Compound & Space group & Case & Functional & Remark & Result \\
\hline
amorphous (SiO₂)₀.₆₃(La₂O₃)₀.₂₅₃(B₂O₃)₀.₁₁₆ & - & - & ML-r2SCAN+rVV10 & a learned potential made the glass & Young's modulus of elasticity 68 GPa \\
SrSnO₃/Y₀.₅Bi₀.₅ScO₃ heterostructure on Ba₀.₅Pb₀.₅HfO₃(001) & - & - & an ML model of a dielectric-dependent hybrid + spin-orbit coupling & this method failed a lab check & hole barrier from the first layer into the second layer -1.29 eV \\
orthorhombic InVO₄ & Cmcm & substitutional Cl on the O site (Cl_O) & ML-r2SCAN with HSE06 band edges & further charges may be stable & acceptor ionization energy (-1/0) 4.55 eV \\
Ca2InRhO6 & P21/c & (001) surface, from the bulk band edges & ML-HSE06 hybrid DFT & - & IP 5.21 eV \\
hexagonal ZnMo₂N₄(202̄3) & P6₃/mmc & - & ML-r2SCAN meta-GGA & - & electron work function 5.42 eV \\
orthorhombic Cu₈Si₂P & Immm & - & ML-r2SCAN meta-GGA & - & estimated energy band gap 0.00 eV \\
monoclinic Fr₂RaAm₂O₇ & Cc & - & ML-r2SCAN meta-GGA & - & conduction-band effective mass 10.1 m₀ \\
Si₀.₂₅Ge₀.₇₅/Si₀.₇₅Ge₀.₂₅ heterostructure on GaAs(110) & - & - & ML-HSE06 + spin-orbit coupling & this method failed a lab check & electron barrier from the first layer into the second layer -0.29 eV \\
La2Pd2O5 & P42/m & Mg on La's site & ML-r2SCAN with HSE06 band edges & further charges may be stable & acceptor ionization energy (-1/0) 0.51 eV \\
BaTiO3/Sr0.5Ca0.5Hf0.75Sn0.25O3 on BaTiO3(001) & - & - & an ML model of a dielectric-dependent hybrid + spin-orbit coupling & this method failed a lab check & hole barrier from the first layer into the second layer 0.94 eV \\
Sr$_{31.5}$Si$_{14.8}$O$_{38.6}$N$_{15}$ glass & - & - & an ML model of a learned potential & - & mass density 4.05 g cm⁻³ \\
triclinic Fr₂Be₃ZnTe₅S₂(1 0 0) & P1̄ & from the bulk band edges & ML-HSE06 hybrid DFT & - & IP 4.48 eV \\